ML estimates for real and hypothetical materials (not simulated directly):

## Mg2ZnAl3 (space group Cm)
ML-r2SCAN results
Fermi velocity v_F (rms): 9.7 ×10⁵ m/s

## Se6ZnBi2 (space group P-62m)
ML-r2SCAN+rVV10 results
Fermi velocity v_F (rms): 3.32 ×10⁵ m/s

## La6YMgSi2Ni (space group Immm)
ML-r2SCAN results
Fermi velocity v_F (rms): 2.05 ×10⁵ m/s

## Cu5Zn4Ga (space group P4/mmm)
ML-r2SCAN results
Fermi velocity v_F (rms): 12.6 ×10⁵ m/s

## YMg2Ir (space group P-62m)
ML-r2SCAN results
Fermi velocity v_F (rms): 4.31 ×10⁵ m/s

## La6OsP2 (space group P-62m)
ML-r2SCAN+rVV10 results
Fermi velocity v_F (rms): 2.22 ×10⁵ m/s

## CaRh2Cu9 (space group P6_3/mmc)
ML-r2SCAN results
Fermi velocity v_F (rms): 4.11 ×10⁵ m/s

## KInSn (space group P3m1)
ML-r2SCAN results
Fermi velocity v_F (rms): 3.79 ×10⁵ m/s

## Zr4Rh2In4Sn (space group P2/m)
ML-r2SCAN results
Fermi velocity v_F (rms): 4.40 ×10⁵ m/s

## ordered Al0.5In0.5Ir2Au8 (space group P4_2/mnm)
ML-r2SCAN results
Fermi velocity v_F (rms): 5.27 ×10⁵ m/s

## La4GeCBi (space group Cmcm)
ML-r2SCAN results
Fermi velocity v_F (rms): 3.04 ×10⁵ m/s

## MgAgGa (space group P-6m2)
ML-r2SCAN results
Fermi velocity v_F (rms): 11.4 ×10⁵ m/s

## UNbSn (space group I4/mmm)
ML-r2SCAN results
Fermi velocity v_F (rms): 2.59 ×10⁵ m/s

## Fe5Co4Sn4Ge (space group Pmma)
ML-r2SCAN results
Fermi velocity v_F (rms): 3.86 ×10⁵ m/s

## La4ZnGa7Sn12Au8 (space group Cmm2)
ML-r2SCAN results
Fermi velocity v_F (rms): 5.73 ×10⁵ m/s

## MnZrRuPd (space group F-43m)
ML-r2SCAN results
Fermi velocity v_F (rms): 5.16 ×10⁵ m/s